A fitted model's guesses for possibly hypothetical materials:

ML-r2SCAN run on BGa4Sr3 (Pmma, #51) finished: R(650 nm) = 50 %
ML-r2SCAN run on C5Hf16N3 (R-3m, #166) finished: SOC-corrected formation energy = -1.0 eV per atom